Neural-network predictions for materials that may not exist (not calculations).

Formula  Symmetry  Case  Theory  Remark  Result
Ba$_6$CoIrO$_9$  I4/mcm  -  ML-r2SCAN  -  formation energy -2.36 eV/atom
glassy Si$_{0.69}$Al$_{0.28}$La$_{0.03}$O$_{1.845}$  -  -  ML-HSE06  a learned potential made the glass  predicted gap with tail states 5.82 eV
ML BiOBr/AuAl$_2$ (111)  -  -  ML-r2SCAN+rVV10 with HSE06 band edges  this method failed a lab check  electron barrier -0.49 eV
Ga$_{0.9375}$Al$_{0.0625}$Sb/GaSb$_{0.5625}$As$_{0.4375}$ heterojunction, coherently strained to (001)-oriented GaSb  -  -  ML-HSE06 + spin-orbit coupling  this method failed a lab check  electron barrier from the first layer into the second -0.43 eV
TiSi$_2$/N-terminated diamond (110)  -  -  ML-r2SCAN  -  interface energy 4.77 J/m²
CoRu on HfO$_2$, interfacial oxygen 7 nm⁻²  -  -  ML-r2SCAN  a learned potential made the glass; this method failed a lab check  effective work function 5.34 eV
InSb (110) on InF$_3$ (10$\bar{1}$4)  -  -  ML-r2SCAN+rVV10 with HSE06 band edges  -  valence offset (film less substrate) 5.42 eV
Mo  Im-3m  dilute Sn solute  ML-r2SCAN  -  heat of solution from its element 0.58 eV
Ti4Pd20AgAu11Sc4  P2  (001) surface  ML-r2SCAN  -  adsorption energy of Cl by r2SCAN -0.81 eV
AsErO$_3$  Pnma  (001)-oriented surface  ML-r2SCAN  -  surface energy 0.50 J/m2
Ru (0001) on top of AlPO$_4$ (10$\bar{1}$2)  -  -  ML-r2SCAN+rVV10  this method failed a lab check  work of separation 1.01 J/m²
Se$_9$Ta$_2$  P$\bar{1}$  At$_{\mathrm{Se}}$  ML-DD-RSH-CAM  further charges may be stable  transition level above valence band (+1/0) 0.45 eV